| compound | theory | remark | effective work function (EWF) [eV] |
|---|---|---|---|
| Ta3Ir/amorphous HfSiO4 stack | ML-r2SCAN meta-GGA | a learned potential made the glass; this method failed a lab check | 4.16 |
| LuTa/amorphous SiO2 stack | ML-r2SCAN meta-GGA | a learned potential made the glass; this method failed a lab check | 3.30 |
| largely disordered La3Ru/amorphous ZrO2 stack, with 7 interfacial O atoms per nm² | ML-r2SCAN meta-GGA | a learned potential made the glass; this method failed a lab check | 3.45 |
| PtW/amorphous SiO2 stack | ML-r2SCAN meta-GGA | a learned potential made the glass; this method failed a lab check | 4.66 |